Output of a DFT surrogate for materials that may not exist.

SiCO4 in C2/m by ML-r2SCAN meta-GGA -> ε_∞ 2.32
crystalline Mo3WN4/amorphous ZrO2 by ML-r2SCAN meta-GGA (remark: a learned potential made the glass; this method failed a lab check) -> effective work function 3.99 eV
TiBiO4 in Cm by ML-r2SCAN+rVV10 -> ΔE_f -2.23 eV per atom
hexagonal WN(10-10)/orthorhombic Ca2Ge(100) interface by ML-r2SCAN+rVV10 (remark: this method failed a lab check) -> work of separation W_sep 1.26 J/m^2
SrAl2ZnCd2Ag2S8 in I-4 by ML-r2SCAN+rVV10 -> ΔE_f -1.04 eV per atom
cubic YB6(110) on a tetragonal ZnAl2Te4(100) substrate by ML-r2SCAN+rVV10 with HSE06 band edges (remark: this method failed a lab check) -> electron injection barrier 1.18 eV
Cs2NaYBr6 in Fm-3m, (2 1 1) face by ML-r2SCAN+rVV10 -> surface energy 0.31 J/m^2
LaCaO2(O2) in Cm by ML-r2SCAN meta-GGA -> electron effective mass m* 4.0 m₀
Cr3Si5B in C2, (1 0 0) face by ML-r2SCAN meta-GGA -> workfunction 4.42 eV
CuZnGaSe3 in Cm, substitutional Si on the Ga site, growth conditions giving the lowest defect formation energy by ML-r2SCAN with HSE06 band edges (remark: further charges may be stable) -> defect formation enthalpy with the Fermi energy at midgap 0.67 eV
Li9Lu9Ta2Al3Si5Ge3 in Cmmm by ML-r2SCAN meta-GGA -> predicted VBM–CBM gap 0.00 eV
W3Re/amorphous ZrO2 by ML-r2SCAN meta-GGA (remark: a learned potential made the glass) -> unrelaxed W_ad 3.20 J/m^2
Rb2ZnAg2Ge2S7 in Pmn2_1 by ML-r2SCAN meta-GGA (remark: without LO-TO splitting) -> highest Γ-point phonon frequency 425 cm-1
La2FeCo2 in C2/m, (10-1) surface by ML-RPBE -> RPBE ΔE_ads(*H) -0.56 eV
LaN3O9 in P2_1/m, (0 1 0) face, from the bulk band edges by ML-r2SCAN meta-GGA -> ionization potential (IP) 8.53 eV
Mn3Ga2B4TeMo2O24 in Cmmm by ML-r2SCAN meta-GGA -> shear modulus μ 111 GPa
amorphous Fe79Hf10Ta11 by ML-r2SCAN meta-GGA (remark: a learned potential made the glass; the modulus is about 15% above a fully relaxed glass's) -> Young's modulus 139 GPa
interface between Al(111) and rock salt-structured TaC(001) by ML-r2SCAN+rVV10 (remark: this method failed a lab check) -> work of separation W_sep 1.77 J/m^2
PdGaF7 in Aem2 by ML-r2SCAN+rVV10 -> predicted VBM–CBM gap 1.08 eV
glassy Zr0.59B0.22Sr0.19O1.32N0.25 by ML-r2SCAN with HSE06's shift (remark: a learned potential made the glass; this method failed a lab check) -> predicted E_g (Tauc) 4.05 eV
Im-3m Mo(110) on Fm-3m CrN(100) by ML-r2SCAN+rVV10 with HSE06 band edges (remark: this method failed a lab check) -> electron injection barrier 0.34 eV
ScZr3N5 in Cm by ML-r2SCAN meta-GGA (remark: without LO-TO splitting) -> highest Γ-point phonon frequency 719 cm-1
Zn3AsSb in P4_2/nmc, (1 1 0) face by ML-r2SCAN meta-GGA -> surface energy 0.43 J/m^2
Ta3Pt/amorphous SiO2 by ML-r2SCAN meta-GGA (remark: a learned potential made the glass) -> unrelaxed W_ad 2.05 J/m^2
LaNiZn in P-62m by ML-r2SCAN meta-GGA -> electron-phonon resistivity at 300 K 76 μΩ-cm
Ta2SbPO6 in P1 by ML-r2SCAN+U -> ΔE_f -2.40 eV per atom
Li4AgAu in P4/mcc, (1 1 0) face by ML-r2SCAN meta-GGA -> workfunction 2.98 eV
Ti2In5/Ge(110) interface by ML-r2SCAN meta-GGA -> interfacial energy 0.71 J/m^2
NiSi2(111) contact to monolayer GaTe by ML-r2SCAN+rVV10 with HSE06 band edges (remark: this method failed a lab check) -> electron injection barrier 0.91 eV
Pt4Ge5 in P-4c2 by ML-r2SCAN meta-GGA -> electron-phonon resistivity at 300 K 41.0 μΩ-cm
Ca3CSe2O2 in P-3 by ML-r2SCAN+rVV10 -> electron effective mass m* 1.13 m₀
Sr2PtSnO6 in P2_1/c by ML-r2SCAN meta-GGA -> effective hole mass 2.23 m₀